These calculated values have been blurred a little, so none is exact

Q: What does approximate HSE06 give for the V_O defect paired with an empty O lattice site at nearest-neighbour distance in hexagonal La2O3 (P-3m1) (remark: v_O–v_O(+4) may not be converged)?
A: The binding energy for E_F pinned at mid-gap is -0.58 eV.

Q: What does approximate HSE06 give for a vacancy of Y next to interstitial H in bixbyite Y2O3 (remark: the host may rearrange around v_Y–H_i(+2); the host may rearrange around v_Y–H_i(+1))?
A: The +2/+1 level, VBM-referenced is 0.53 eV.

Q: What does approximate HSE06 give for strontium substituting for zirconium next to substitutional yttrium on the zirconium sublattice in monoclinic ZrO2 (remark: the host may rearrange around Sr_Zr–Y_Zr(0); the host may rearrange around Sr_Zr(0))?
A: The binding energy for all-neutral constituents is 1.13 eV.

Task: estimate the approximate HSE06 result for B at a N site in bulk hexagonal BN.
Answer: ε(0/-1) measured down from the conduction band edge 2.39 eV

Task: estimate the approximate HSE06 result for a H atom at an interstitial site in Cu2O (Pn-3m) (remark: the host may rearrange around H_i(-1)).
Answer: E(0/-1) − E_VBM 1.88 eV

Task: estimate the approximate HSE06 result for the Sn_In substitutional defect with one Mo atom in place of a host In atom as its nearest neighbour in bixbyite In2O3.
Answer: transition level for +4/+3 relative to the VBM 1.6 eV

Task: estimate the approximate HSE06 result for the O_P substitutional defect and substitutional Se on the P site side by side in zinc-blende InP (F-43m) (remark: the host may rearrange around O_P–Se_P(0)).
Answer: neutral-state association energy 0.25 eV

Q: What does approximate HSE06 give for an extra H atom between lattice sites paired with the N vacancy at nearest-neighbour distance in 2H-AlN?
A: The (0/-1) level measured from the valence band maximum is 4.64 eV.

Q: What does approximate HSE06 give for a complex of the Si vacancy and one H atom in an interstitial position at nearest-neighbour separation in β-Si3N4 (remark: the host may rearrange around v_Si–H_i(0); the host may rearrange around v_Si–H_i(-1))?
A: The energy of the 0/-1 transition above the valence band top is 0.33 eV.

Task: estimate the approximate HSE06 result for silicon on the arsenic site beside beryllium on the gallium site in zinc-blende GaAs (F-43m).
Answer: binding energy, neutral complex from neutral partners 0.03 eV

Task: estimate the approximate HSE06 result for S substituting for O next to a single N atom replacing O in monoclinic HfO2 (remark: N_O–S_O(+7) has rearranged away from the named sites; N_O–S_O(+7) may not be converged; the host may rearrange around N_O(+3); a level of N_O–S_O may be missing).
Answer: defect-pair binding energy for N_O(+3) + S_O(+4) → N_O–S_O(+7) 1.47 eV

Q: What does approximate HSE06 give for a complex of the C_i defect and the S_Si substitutional defect at nearest-neighbour separation in diamond cubic Si (remark: S_Si–C_i(0) can rearrange into a lower defect; S_Si–C_i(0) has rearranged away from the named sites; S_Si–C_i can rearrange into a lower defect)?
A: The binding energy associated with S_Si(0) + C_i(0) → S_Si–C_i(0) is 2.39 eV.

Q: What does approximate HSE06 give for a nearest-neighbor pair of a missing Si atom and As at a Si site in alpha-quartz SiO2 (P3221)?
A: The binding energy of the 0 complex is 2.45 eV.

Q: What does approximate HSE06 give for B in place of one Si atom in 3C-SiC (F-43m) (remark: at or just beyond a band edge in HSE06)?
A: The +1/0 level relative to the VBM is -0.56 eV.

Task: estimate the approximate HSE06 result for a complex of copper substituting for zinc and substitutional lithium on the zinc sublattice in wurtzite ZnO (P63mc) (remark: Li_Zn probably holds its hole too weakly here).
Answer: energy gain upon Cu_Zn(+1) + Li_Zn(-1) → Cu_Zn–Li_Zn(0) 0.71 eV

Task: estimate the approximate HSE06 result for the nearest-neighbour configuration of a vacancy left by a missing Mo atom and W at a site normally held by Mo in molybdenite (MoS2) (P63/mmc).
Answer: binding energy, neutral complex from neutral partners 0.08 eV